Surrogate-model predictions

| Compound | Method | Remark | Work of separation [J/m²] |
|---|---|---|---|
| hexagonal BN(0001) with a fluorite-type PrH2(111) overlayer | estimated r2SCAN+rVV10 | this method failed a lab check: work of separation | 0.21 |
| tetragonal Sn(110) with a hexagonal NbAu2(11-20) overlayer | estimated r2SCAN+rVV10 | - | 2.26 |